Estimates only: a machine-learned model predicted what each named method would give, and no value below is a calculation or measurement. Some random noise has been added.

Entry for the Cl_i defect in the interfacial region of Er/Si(111) (remark: an idealized interface): ML-r2SCAN segregation energy per atom (most stable interface position minus a position inside the semiconductor) = -6.7 eV.
Turning to an interface between ScRh3 (relaxed from COD 2310176) and Si(001) containing B on the Si sublattice (remark: an idealized interface), the ML-r2SCAN segregation energy (final minus initial energy as the dopant leaves the semiconductor interior for the best interface site) amounts to -0.60 eV.
System: an interstitial Ta atom located at the Ge(111)/Nb boundary (remark: an idealized interface); functional: ML-r2SCAN; bulk-to-interface transfer energy (dopant energy at the best interface site minus that in the semiconductor): about -3.9 eV.
Note on As at a site normally held by Si at an interface site in the Ni5Ga3/Si(111) stack (remark: an idealized interface): dopant segregation energy (positive if the dopant prefers the semiconductor interior to every interface site) with ML-r2SCAN is -0.48 eV.
According to ML-r2SCAN, the segregation energy (best interface site versus semiconductor bulk, negative values favour pile-up) for the Ta_i defect at the interface that Si(110) forms with Ti2Pd (remark: an idealized interface) equals -3.2 eV.
The ML-r2SCAN functional places the interface segregation energy (lowest-energy interface site minus semiconductor bulk site) for a single Na interstitial placed at the Ti3Ir-on-Si(110) interface (remark: an idealized interface) at -0.70 eV.
If you need the segregation energy (best interface site versus semiconductor bulk, negative values favour pile-up) for an interface between HfZn2 and Si(001) containing an interstitial Ni atom (remark: an idealized interface), ML-r2SCAN gives -2.37 eV.
If ML-r2SCAN is used for interstitial Zr placed at the Y2Au-on-SiGe(001) interface (remark: an idealized interface), the resulting energy of segregation (dopant at the optimal interface site minus dopant in the semiconductor) is -1.73 eV.
Property: solute segregation energy (energy with the dopant at its preferred interface site less that with it in the semiconductor); system: the Ga-on-Si substitution at the interface between TaB2 (AlB2 type) and Si(001) (remark: an idealized interface); ML-r2SCAN value: -0.57 eV.
The ML-r2SCAN value of the bulk-to-interface segregation energy for Sn substituting for Ge sitting between the Sr5Ge3 film and the Ge(110) surface (remark: an idealized interface) is -0.4 eV.
The ML-r2SCAN interface segregation energy (referenced to the dopant inside the semiconductor, negative if the best interface site attracts it) for the Pt3Sn (relaxed from COD 1523555)/Si(001) heterointerface hosting B at a site normally held by Si (remark: an idealized interface) is -0.4 eV.
Result for C on the Ge sublattice at the interface of Ge(110) with an overlayer of Sc (remark: an idealized interface), ML-r2SCAN level, solute segregation energy (energy with the dopant at its preferred interface site less that with it in the semiconductor): about -1.7 eV.
Method: ML-r2SCAN; property: segregation energy (dopant energy at the best interface site minus that inside the semiconductor); structure: a single C atom replacing Si at an interface site in the Sc3Si5/Si(001) stack (remark: an idealized interface); value: -0.04 eV.
ML-r2SCAN | interstitial Pd at the ZrAg/Ge(001) interface (remark: an idealized interface) | segregation energy (dopant energy at the best interface site minus that inside the semiconductor) | about -2.2 eV
Checked the ML-r2SCAN segregation energy (minimum dopant energy over interface sites minus its energy within the semiconductor) for the In-on-Si substitution at the buried interface of TiB-covered Si(001) (remark: an idealized interface) and got -1.0 eV.
